ML estimates for real and hypothetical materials (not calculations).

Ge₂N₈Ti₃Zn₂ in Pna2₁, (100) facet by ML-RPBE => CH₃ adsorption energy using the revised PBE functional of Hammer, Hansen and Nørskov 0.36 eV
BaO₆TiY₂ in C2/c, (110) facet by an ML model of the study of adsorption in HSE06+D4 (starting from r²SCAN's structures) => ΔE_ads of F (HSE06-D4) 0.55 eV
Ru₃SbTi₂ in P3̄m1, (011̄3) facet by ML-r²SCAN => ΔE_H* (r2SCAN) -0.98 eV
Co₉Ge₂In₈ in I4/mmm, (114) facet by ML-RPBE => chlorine adsorption energy calculated with the RPBE functional -0.93 eV
LiN₄Ti₃ in I4/mmm, (001) facet by ML-r²SCAN => ΔE_H* (r2SCAN) -0.17 eV
Ag3Al3C5 in P63/mmc, (0001) surface by ML-r²SCAN => ΔE_H* (r2SCAN) 0.09 eV
ScMg3Zn2 in Pmc21, (010) surface by ML-RPBE => hydrogen adsorption energy calculated with the RPBE functional -0.35 eV
SeTh₃V₅ in C2/m, (201̄) facet by ML-r²SCAN => ΔE_O* (r2SCAN) -3.27 eV